Machine-learning estimates, not calculations

When P6/mmm ThNi2(0001) on Cmcm NaAlF4(010) is calculated with estimated r²SCAN+rVV10 (remark: this method failed a lab check: work of separation), the work of separation per unit area is 0.35 J m-2.
We ran estimated r²SCAN+rVV10 on the Sn(100)/Ba4Ta2O9(10-10) interface (remark: this method failed a lab check: work of separation) and found that its work of separation per unit area is 0.49 J m-2.
When the LiTl(110)/BaBiO3(111) interface is calculated with estimated r²SCAN+rVV10 (remark: this method failed a lab check: work of separation), the work of separation per unit area is 1.9 J m-2.
We ran estimated r²SCAN+rVV10 on Pnma NiGe(001) on Fm-3m LiBr(100) (remark: this method failed a lab check: work of separation) and found that its work of separation per unit area is 0.31 J m-2.
We ran estimated r²SCAN+rVV10 on the P2O5(100)/BAs(110) interface and found that its work of separation per unit area is 0.44 J m-2.
We ran estimated r²SCAN+rVV10 on the YIr2(111)/AlB2(0001) interface and found that its work of separation per unit area is 4.41 J m-2.
We ran estimated r²SCAN+rVV10 on the TaC(100)/LaCu2(10-10) interface and found that its work of separation per unit area is 2.27 J m-2.
When a film of Ca(001) on NbN(110) is calculated with estimated r²SCAN+rVV10 (remark: this method has passed no lab check, and failed one on pairs that react), the interface separation energy is 2.77 J m-2.